{"compound": "In₀.₅₆₂₅Al₀.₄₃₇₅As₀.₅Sb₀.₅/Al₀.₅Ga₀.₅As₀.₀₆₂₅Sb₀.₉₃₇₅ heterostructure on In₀.₇₅Al₀.₂₅As(001)", "method": "ML-HSE06 + SOC", "remark": "this method failed a lab check", "valence-band edge of the first layer above that of the second layer [eV]": -0.21}